# A fitted model's guesses for known or invented materials (not calculations)

LaGe3Sb3O15 in C2221 / ML-DFT-r2SCAN / hole eff. mass: 4.4 m_e
Ba2Sn3O8 in C2/m / ML-r2SCAN+U and HSE06 / ε_s: 9.8
La2Ge3N4 in P-421m / ML-DFT-r2SCAN / hole eff. mass: 1.10 m_e
Yb3Ge5/silicon(001), with Y segregation / ML-DFT-r2SCAN / interface energy: 0.43 J m⁻²
Na4CsAs2H3 in Cm / ML-DFT-HSE06 / estimated energy band gap: 1.60 eV
a-Sn22Ge20Te35Se23 / ML-DFT-r2SCAN (remark: a learned potential made the glass) / ε(0): 32.6
SnGa2ZnAs4 in I-42m, (110)-oriented surface / ML-r2SCAN+rVV10 / specific surface energy: 0.83 J m⁻²
Cu(001) on Zr-ended CaZrO3(010) (orthorhombic perovskite structure) / ML-r2SCAN+rVV10 with HSE06 band edges / electron injection barrier: 2.17 eV
AgNbHf in P4/nmm, (100)-oriented surface / ML-DFT-r2SCAN / specific surface energy: 2.09 J m⁻²
Hf7Al5N14 in Cmcm / ML-DFT-PBEsol / bulk modulus: 232 GPa
Ni38Fe29Co18Nb15 metallic glass / ML-DFT-r2SCAN (remark: a learned potential made the glass) / mass density: 8.57 g/cm³
CrPd2Rh12F in P212121 / ML-DFT-r2SCAN / estimated energy band gap: 0.00 eV
Zn54Ta27Hf19 metallic glass / ML-DFT-r2SCAN (remark: a learned potential made the glass; the modulus is about 15% above a fully relaxed glass's) / Young modulus: 113 GPa
a-Ge45Si10Se37S8 / an ML model of a learned potential / mass density: 4.16 g/cm³
C15 YNi2(111)/tetragonal cadmium germanium arsenide (100) junction / ML-r2SCAN+rVV10 (remark: this method failed a lab check) / work of separation: 2.81 J m⁻²
In4Ba5Se10 in Fmm2 / ML-DFT-HSE06 / estimated energy band gap: 2.34 eV